Estimates, from a fitted model

# ML-estimated Young's modulus [GPa]; ML-estimated thermal conductivity [W/m·K]
NiNb2 intermetallic: 198 13
TaTi4C4N: 494 33
Al4V3 (C2/m): 210 10
Se3Sn: 38.0 1.5
ZrSi3O8: 166 4.9
TiB1.87Fe0.1: 519 55
Ni6P5: 192 17
Tm0.9Dy0.1 intermetallic: 70 9
strontium calcium antimonide SrCa2Sb2 (No. 164): 47.0 3.0
Pt0.81Rh0.19 (Fm-3m): 195 54
Nb1.99Ti0.01Se5: 61 1.9
titanium tantalum carbide Ti0.34Ta0.66C: 530 44
manganese cobalt germanide Mn2.91Co0.09Ge: 154 5.7
Ti0.97In0.03: 119 16
titanium tungsten carbide Ti0.93W0.07C: 473 33
Rb0.97K0.03 intermetallic: 1.95 46
scandium titanium oxide Sc6TiO11: 225 4.4
Sr0.0088Al0.8Co6.32W0.8712 intermetallic: 260 20
Fe3.78Ge0.22N0.95: 158 7.6
Si2H4N2O3: 62 4.0
vanadium molybdenum nitride V0.1Mo0.9N1.03: 468 19
P0.67As0.33 (No. 70): 55 15
B5HO8: 94 4.9
hafnium tantalum boride Hf0.78Ta0.22B: 422 45